Estimates for ideal, clean interfaces

We ran estimated r²SCAN+rVV10 on Pm-3m RuAl(111) on P63/mmc Nb2AlC(0001) and found that its separation work is 5.25 J/m2.
We ran estimated r²SCAN+rVV10 on a rhombohedral Ba$_{3}$As$_{2}$O$_{8}$(0001)/rhombohedral Cs$_{2}$O(0001) junction and found that its separation work is 0.29 J/m2.
We ran estimated r²SCAN+rVV10 on an orthorhombic Ta$_{3}$S$_{2}$(010)/cubic ZrW$_{2}$(100) junction and found that its separation work is 2.25 J/m2.
When a tetragonal V$_{5}$Si$_{3}$(100)/tetragonal BaHI(001) junction is calculated with estimated r²SCAN+rVV10 (remark: this method failed a lab check: work of separation), the separation work is 0.97 J/m2.
We ran estimated r²SCAN+rVV10 on a tetragonal WSi$_{2}$(001)/cubic HfMo$_{2}$(110) junction and found that its separation work is 4.92 J/m2.
We ran estimated r²SCAN+rVV10 on P6/mmm MgB2(10-11) on R-3m RbLaSe2(0001) (remark: this method failed a lab check: work of separation) and found that its separation work is 0.34 J/m2.
When P63/mmc InGaO3(0001) on Ibam SiS2(100) is calculated with estimated r²SCAN+rVV10, the separation work is 0.16 J/m2.
We ran estimated r²SCAN+rVV10 on a cubic Th(100)/cubic RuSi(100) junction (remark: this method failed a lab check: work of separation) and found that its separation work is 3.74 J/m2.